Estimated by a model fitted to DFT

[surrogate r2SCAN+rVV10] Immm V3B4(110)/I4/mmm Ba3In2O6(001) (remark: this method failed a lab check: work of separation): ideal work of separation (W_sep) = 1.78 J/m²
[surrogate r2SCAN+rVV10] I4/mcm Ba3SiO5(001)/P41212 SiO2(001): ideal work of separation (W_sep) = 2.8 J/m²
[surrogate r2SCAN+rVV10] P4/nmm LaCuOSe(102)/P-62m SrP(10-10): ideal work of separation (W_sep) = 1.04 J/m²
[surrogate r2SCAN+rVV10] P63/mmc Er(10-11)/P212121 BaGeO3(001) (remark: this method failed a lab check: work of separation): ideal work of separation (W_sep) = 1.47 J/m²